A fitted model's guesses for materials that may not exist.

compound & symmetry & method & Poisson ratio \\
\hline
SmNi₂Zn₄ intermetallic & P4₂/mnm & ML-r²SCAN & 0.353 \\
BiCo₃O₈ (bismuth cobalt oxide) & P2₁ & ML-r2SCAN+U & 0.255 \\
RbY₂Au₄ intermetallic & I4/mmm & ML-r²SCAN & 0.328 \\
Zn₃Co₄Ga intermetallic & I4/mmm & ML-r²SCAN & 0.258 \\
Ti₃VN₄ (titanium vanadium nitride) & Cmmm & ML-r²SCAN & 0.213 \\
YSc₂N (yttrium scandium nitride) & P6₃/mmc & ML-r²SCAN & 0.280 \\
Ag6SnBi & P-6m2 & ML-r²SCAN & 0.388 \\
LaCuAl intermetallic & Fm3̄m & ML-r²SCAN & 0.316 \\
Ta₃Al₂GaTe₁₂Ir₆ & P2₁/m & ML-r2SCAN+rVV10 & 0.264 \\
Ta₃O₈ (tantalum oxide) & Pbam & ML-r2SCAN+U & 0.315 \\
AlZn₄SnIr₂ intermetallic & C2 & ML-r²SCAN & 0.333 \\
Ba16Zn3In12Ga21Rh28 & P-3m1 & ML-r²SCAN & 0.322 \\
C24H26N4Ra2O16 & P-1 & ML-r2SCAN+rVV10 & 0.323 \\
Ag₂MnSnTe₄ (silver manganese tin telluride) & I4̄2m & ML-r2SCAN+rVV10 & 0.375 \\
Y₂N₃Ag & R3̄m & ML-r²SCAN & 0.318 \\
K12Pd2W3F36 & Pnma & ML-r²SCAN & 0.291 \\
Ba₃Pm₂IrO₉ (barium promethium iridium oxide) & P3̄m1 & ML-r2SCAN+U & 0.295 \\
CsK₂MgF₅ (cesium potassium magnesium fluoride) & Pna2₁ & ML-r²SCAN & 0.288 \\
Pb₃BiTe₂ (lead bismuth telluride) & P3̄m1 & ML-r2SCAN+rVV10 & 0.296 \\
CaZn₉InPd intermetallic & R3̄m & ML-r²SCAN & 0.340 \\
LaRh₂Ga₅ intermetallic & P2/m & ML-r²SCAN & 0.333 \\
sodium yttrium orthosilicate (NaYSiO₄) & Pnma & ML-r²SCAN & 0.281 \\
Ti₂Si₄Pd₉Ru₁₀ & P4/mmm & ML-r²SCAN & 0.311 \\
CaMgAg4Al2 & R-3m & ML-r²SCAN & 0.320 \\
YSc₄SnSe₈ (yttrium scandium tin selenide) & P4̄2m & ML-r2SCAN+rVV10 & 0.345 \\
BaSc2(TeO3)4 & Pm & ML-r²SCAN & 0.243 \\
AgHg₂GaS₄ (silver mercury gallium sulfide) & I4̄2m & ML-r2SCAN+rVV10 & 0.384 \\
Ca2LaOAl3Sn2 & C2/m & ML-r²SCAN & 0.247 \\
Y₅BiSe₄ (yttrium bismuth selenide) & C2/m & ML-r2SCAN+rVV10 & 0.283 \\
MgMnTi(AsO₄)₃ & Cc & ML-r2SCAN+U & 0.339 \\
Cu₂NiPdO₄ (copper nickel palladium oxide) & I4̄3d & ML-r²SCAN & 0.408 \\
Ti3P2Pb3O16 & P4/nbm & ML-r²SCAN & 0.293 \\